Task: estimate the ML-r2SCAN result for gold hydride (Au3H11) [No. 8] (for T = 300 K).
Answer: κL 1.5 W/m-K

Task: estimate the ML-r2SCAN result for Ca2NCl (calcium nitride chloride) [No. 166] (for T = 300 K).
Answer: κL 7 W/m-K

Q: What does ML-r2SCAN give for DyAlVBO7 [No. 14] (for T = 300 K)?
A: The κL is 5 W/m-K.

Task: estimate the ML-r2SCAN result for BaSb2PdO5 [No. 127] (for T = 300 K).
Answer: κL 2.4 W/m-K

Q: What does ML-r2SCAN give for Er(SeO3)Cl [No. 62] (for T = 300 K)?
A: The κL is 2.3 W/m-K.

Task: estimate the ML-r2SCAN+U result for SrCa7Mn6Ti2O24 [No. 38] (for T = 300 K).
Answer: κL 5 W/m-K

Task: estimate the ML-r2SCAN result for SrBF5 [No. 14] (for T = 300 K).
Answer: κL 1.2 W/m-K

Q: What does ML-r2SCAN+rVV10 give for TaO2I [No. 62] (for T = 300 K)?
A: The κL is 10 W/m-K.

Task: estimate the ML-r2SCAN+U result for strontium gold iron oxide (Sr2AuFeO5) [No. 36] (for T = 300 K).
Answer: κL 3.6 W/m-K

Q: What does ML-r2SCAN+rVV10 give for PdSiTeS2 [C2/m] (at 300 K)?
A: The κL is 9 W/m-K.

Task: estimate the ML-r2SCAN result for Ni4P6N12S [No. 7] (for T = 300 K).
Answer: κL 14 W/m-K

Task: estimate the ML-r2SCAN+U result for Fe3Y7O13Br [R3c] (at 300 K).
Answer: κL 2.5 W/m-K

Task: estimate the ML-r2SCAN result for Sr5Nd2PdPt2S5O6 [No. 11] (for T = 300 K).
Answer: κL 2.3 W/m-K

Q: What does ML-r2SCAN give for Ca2Tm3As3TeS [C2/c] (at 300 K)?
A: The κL is 6 W/m-K.

Task: estimate the ML-r2SCAN+rVV10 result for Sr5AgGe2AsSe7S4 [No. 81] (for T = 300 K).
Answer: κL 0.6 W/m-K

Q: What does ML-r2SCAN give for magnesium mercury zinc sulfide (Mg2HgZn2S5) [No. 119] (for T = 300 K)?
A: The κL is 4 W/m-K.

Q: What does ML-r2SCAN give for Eu7Cl2F12 [P-6] (at 300 K)?
A: The κL is 1.3 W/m-K.

Q: What does ML-r2SCAN give for Na2ZrTeO6 [No. 146] (for T = 300 K)?
A: The κL is 5 W/m-K.

Task: estimate the ML-r2SCAN+U result for LaNiInRuO6 [No. 77] (for T = 300 K).
Answer: κL 4 W/m-K

Task: estimate the ML-r2SCAN+rVV10 result for cesium sodium copper sulfide (CsNa2CuS2) [No. 139] (for T = 300 K).
Answer: κL 1.9 W/m-K

Q: What does ML-r2SCAN give for Ba2GaAsO6 [P-1] (at 300 K)?
A: The κL is 2.9 W/m-K.

Q: What does ML-r2SCAN give for kesterite Ag2ZnGeSe4 (for T = 300 K)?
A: The κL is 0.5 W/m-K.

Task: estimate the ML-r2SCAN+rVV10 result for Mg2CuSbTe4 [No. 82] (for T = 300 K).
Answer: κL 2.0 W/m-K

Task: estimate the ML-r2SCAN result for Au2S3 (gold(III) sulfide) [No. 14] (for T = 300 K).
Answer: κL 7 W/m-K